BiTaO4 in Pmc21, (110) surface, from the bulk band edges | ML-HSE | ionization energy: 7.21 eV